Estimates, from a fitted model

Table. ML-estimated Debye temperature [K].
LiZn₂In₀.₉₉Al₀.₀₁Se₄ [F4̄3m] | 245
Mo₀.₆Ru₀.₄ | 401
AgCuSbO4 | 321
GaOI | 199
LaLu₆C₉N₁₉ | 344
ScPd₅Si | 330
VNb₂Si | 410
CrSb₀.₇₃As₀.₂₇ | 332
MnFe₂Rh₃ | 350
Ru3Ge8Pb2O24 | 382
Ta₀.₆₁W₀.₃₉B | 541
Cu₃As₂ | 270
Sr₂Mn₂As₂FeO₂ | 268
LuCuBi2 [P4/nmm] | 156
Nd1.47Sr0.53ZnO4 | 408
Sm0.97Er0.03 | 167